Machine-learning estimates, not calculations

{"formula": "R-3c Fe2O3(10-11) on R-3m Bi2Te2Se(0001)", "xc": "ML-predicted r2SCAN+rVV10", "ideal work of separation (W_sep) [J/m²]": 0.4}
{"formula": "HfS2 (0001) [P-3m1]/Sr2NI (0001) [R-3m]", "xc": "ML-predicted r2SCAN+rVV10", "ideal work of separation (W_sep) [J/m²]": 0.16}
{"formula": "P4/mmm NbIr(100) on I4/mcm SrS2(112)", "xc": "ML-predicted r2SCAN+rVV10", "remark": "this method failed a lab check: work of separation", "ideal work of separation (W_sep) [J/m²]": 3.13}
{"formula": "CoSi (100) [P213]/NbC (100) [Fm-3m]", "xc": "ML-predicted r2SCAN+rVV10", "ideal work of separation (W_sep) [J/m²]": 2.95}
{"formula": "HfS3 (001) [P21/m]/RbIO3 (11-20) [R3m]", "xc": "ML-predicted r2SCAN+rVV10", "ideal work of separation (W_sep) [J/m²]": 0.27}
{"formula": "Er (0001) [P63/mmc]/CoGe2 (110) [Cmce]", "xc": "ML-predicted r2SCAN+rVV10", "ideal work of separation (W_sep) [J/m²]": 3.61}
{"formula": "TaC (100) [Fm-3m]/MoGe2 (001) [Pnma]", "xc": "ML-predicted r2SCAN+rVV10", "ideal work of separation (W_sep) [J/m²]": 2.67}
{"formula": "BeTe (110) [F-43m]/Cu3TaSe4 (110) [P-43m]", "xc": "ML-predicted r2SCAN+rVV10", "ideal work of separation (W_sep) [J/m²]": 0.64}
{"formula": "CuAl2 (110) [I4/mcm]/ZrN (100) [Fm-3m]", "xc": "ML-predicted r2SCAN+rVV10", "ideal work of separation (W_sep) [J/m²]": 1.94}
{"formula": "Nb3Ge (100) [Pm-3n]/LaPd3 (100) [Pm-3m]", "xc": "ML-predicted r2SCAN+rVV10", "ideal work of separation (W_sep) [J/m²]": 4.41}
{"formula": "V2B3 (010) [Cmcm]/AlSb (100) [F-43m]", "xc": "ML-predicted r2SCAN+rVV10", "remark": "this method failed a lab check: work of separation", "ideal work of separation (W_sep) [J/m²]": 2.78}
{"formula": "TiB (101) [Pnma]/Nb2C (201) [Pnma]", "xc": "ML-predicted r2SCAN+rVV10", "ideal work of separation (W_sep) [J/m²]": 6.52}
{"formula": "Rh (100) [Fm-3m]/K2PtCl4 (001) [P4/mmm]", "xc": "ML-predicted r2SCAN+rVV10", "remark": "this method failed a lab check: work of separation", "ideal work of separation (W_sep) [J/m²]": 0.33}
{"formula": "Nd2O2S (0001) [P-3m1]/K2PtS2 (011) [Immm]", "xc": "ML-predicted r2SCAN+rVV10", "ideal work of separation (W_sep) [J/m²]": 0.52}
{"formula": "Sr2Nb2O7 (010) [Cmc21]/AlInAs2 (100) [P-4m2] [zincblende (110)]", "xc": "ML-predicted r2SCAN+rVV10", "ideal work of separation (W_sep) [J/m²]": 1.21}
{"formula": "PtTe2 (0001) [P-3m1]/Cu3Al (001) [Pmmn]", "xc": "ML-predicted r2SCAN+rVV10", "ideal work of separation (W_sep) [J/m²]": 1.12}